Compound, Space group, System, Method, Remark, Result
GaNiRhO4, Imma, -, ML-r2SCAN+U, -, shear modulus of elasticity 76 GPa
P63/mmc GaS(0001) on Fm-3m MgSe(100), -, -, ML-r2SCAN+rVV10 with HSE06 band edges, -, valence band lineup (GaS measured from MgSe) -0.7 eV
MgZnSe2, Cm, Er on Zn's site, ML-DFT-HSE06, further charges may be stable; 4f levels left out, (+/0) donor level above the valence band 2.9 eV
Ge63As28Sb9 glass (at.%), -, -, an ML model of a learned potential, -, mass per unit volume 5.0 g/cm3